Estimates, from a fitted model

# ML-estimated bandgap [eV]; ML-estimated Debye θ [K]; ML-estimated bulk modulus [GPa]
RbEuH₃ = 2.17 228 18.6
Ni(HS)₂ = 1.75 311 29.8
SrSm₀.₄₁Pr₀.₅₉CuTe₃ = 1.20 187 40.0
Rb0.015Cu0.735Ag0.2InTe2 = 0.96 184 39.4
AgBiPdSe₃ = 0.36 159 51
MgS₀.₅₄O₀.₄₆ = 5.17 598 97
EuCuPSe₄ = 1.84 190 35.2
Cu2ZnSn0.21Ge0.79Se4 = 1.26 262 65
SrSmAsO = 1.68 291 74
NaO3Sn = 3.67 446 100
Ba₆Rh₃Br₁₉ = 1.96 149 23.5
La₄GaSbS₉ (space group Aea2) = 2.35 268 56
Eu₂Sn₅N₈ = 1.26 413 147
K₂SrTa₆Cl₁₈ = 1.50 174 24.8
CsPPdO4 = 2.47 223 26.8
Be₃Re₆Si₃P₁₄ = 0.70 493 177
SrAl₀.₄Ga₁.₆Te₄ (space group I4/mcm) = 1.16 178 28.0
Sr₃NdPtN₆ (space group R3̄c) = 1.32 353 105
H₈C₂Te₀.₀₁Se₀.₉₉S₂N₄Cl₂ = 3.52 225 11.7
W0.4Hf0.6S2 = 0.88 231 46.7
CaSrZnSb₂ (space group P3̄m1) = 0.60 233 41.3
Cs2GeAg2S4 = 2.98 168 21.5
Ba₂Sr₀.₀₄Ca₀.₉₆Al₂As₄ = 1.11 267 47.2
LiBi₃Hg₂S₈Pb = 1.15 184 44.4
Bi₂CoF₁₂ = 2.69 213 23.9
K9Al4GaAs8 = 1.47 211 25.3
Y₃Sc₃Bi₄Ge₂O₁₉ = 3.38 371 113
ZnZrN₂ = 2.52 491 174
ErCs₂LiCl₆ = 7.55 194 23.0
TiIr₀.₆Rh₀.₄Sb = 1.70 304 147
Ta2Bi2S9I = 1.19 188 30.8
YbHO = 1.51 336 76